Surrogate-model predictions for known or invented materials (not simulated directly)

[ML-r2SCAN+rVV10] CsCl-type TbZn(110)/tetragonal NbP(001) junction (remark: this method failed a lab check): ideal work of separation = 3.43 J m⁻²
[ML-r2SCAN+rVV10] Pnma Co2Si(001) on R-3m NaHF2(01-12) (remark: this method failed a lab check): ideal work of separation = 0.35 J m⁻²
[ML-r2SCAN+rVV10] P-3m1 CaZn2P2(0001) on Fm-3m SrS(100), fit 2 (remark: this method failed a lab check): ideal work of separation = 0.63 J m⁻²
[ML-r2SCAN+rVV10] orthorhombic BaAg2(011)/defect chalcopyrite ZnAl2Se4(100) junction (remark: this method failed a lab check): ideal work of separation = 1.07 J m⁻²
[ML-r2SCAN+rVV10] cubic RbI(110)/tetragonal AgAlSe2(110) junction (remark: this method failed a lab check): ideal work of separation = 0.33 J m⁻²
[ML-r2SCAN+rVV10] hexagonal NiSb(0001)/tetragonal MnGa(101) junction, fit 2 (remark: this method failed a lab check): ideal work of separation = 2.98 J m⁻²
[ML-r2SCAN+rVV10] tetragonal MoO2(100)/hexagonal MoS2(0001) junction (remark: this method failed a lab check): ideal work of separation = 0.22 J m⁻²
[ML-r2SCAN+rVV10] F-43m ZnTe(110) on Pnma LaGaO3(001) (remark: this method failed a lab check): ideal work of separation = 0.77 J m⁻²
[ML-r2SCAN+rVV10] hexagonal BaAg5(0001)/cubic Sc2O3(110) junction (remark: this method failed a lab check): ideal work of separation = 0.90 J m⁻²
[ML-r2SCAN+rVV10] P4/mmm CoPt(101) on I4/m Nb5Se4(110) (remark: this method failed a lab check): ideal work of separation = 1.99 J m⁻²
[ML-r2SCAN+rVV10] P63/mmc La(0001) on R-3c InF3(01-12) (remark: this method failed a lab check): ideal work of separation = 3.71 J m⁻²
[ML-r2SCAN+rVV10] orthorhombic BaCl2(100)/cubic CaSe(100) junction (remark: this method failed a lab check): ideal work of separation = 0.51 J m⁻²
[ML-r2SCAN+rVV10] rhombohedral MgTiO3(0001)/tetragonal BaTiO3(110) junction (remark: this method failed a lab check): ideal work of separation = 1.14 J m⁻²
[ML-r2SCAN+rVV10] orthorhombic YSi(010)/trigonal ThCu2P2(0001) junction (remark: this method failed a lab check): ideal work of separation = 1.69 J m⁻²
[ML-r2SCAN+rVV10] triclinic Te3SeO8(001)/tetragonal FePt(001) junction (remark: this method failed a lab check): ideal work of separation = 2.12 J m⁻²
[ML-r2SCAN+rVV10] orthorhombic LaInO3(100)/tetragonal Nd2O2Te(101) junction (remark: this method failed a lab check): ideal work of separation = 1.18 J m⁻²
[ML-r2SCAN+rVV10] Fm-3m NbC(100) on I41/a BaWO4(001) (remark: this method failed a lab check): ideal work of separation = 0.84 J m⁻²
[ML-r2SCAN+rVV10] fcc Pb(111)/cubic MgTe2(100) junction (remark: this method failed a lab check): ideal work of separation = 0.48 J m⁻²
[ML-r2SCAN+rVV10] orthorhombic SrSnO3(010)/rhombohedral La2GeI2(0001) junction (remark: this method failed a lab check): ideal work of separation = 0.36 J m⁻²
[ML-r2SCAN+rVV10] cubic MgS(100)/cubic GeTe(100) junction (remark: this method failed a lab check): ideal work of separation = 0.39 J m⁻²
[ML-r2SCAN+rVV10] cubic ZrIr3(110)/monoclinic HgCdO2(100) junction (remark: this method failed a lab check): ideal work of separation = 2.71 J m⁻²
[ML-r2SCAN+rVV10] cubic PbSe(100)/cubic SrN2O6(110) junction (remark: this method failed a lab check): ideal work of separation = 0.25 J m⁻²
[ML-r2SCAN+rVV10] cubic CdF2(111)/hexagonal ZnO(0001)B junction, fit 2 (remark: this method failed a lab check): ideal work of separation = 1.20 J m⁻²
[ML-r2SCAN+rVV10] L12 Ni3Si(100)/hexagonal CaTa4O11(10-12) junction (remark: this method failed a lab check): ideal work of separation = 1.80 J m⁻²